Predictions of a model fitted to DFT for possibly hypothetical materials (not simulated directly).

ML-r²SCAN+rVV10 run on Cd(10-10) contact to MoSi2N4 monolayer finished: unrelaxed work of separation = 0.32 J/m²
ML-r²SCAN+rVV10 run on Ni(110) contact to SnO monolayer finished: unrelaxed work of separation = 2.19 J/m²
ML-r²SCAN+rVV10 run on monolayer ZrS2 on ZrC(100) finished: unrelaxed work of separation = 0.90 J/m²
ML-r²SCAN+rVV10 run on monolayer WSe2 on Sb(0001) finished: unrelaxed work of separation = 0.26 J/m²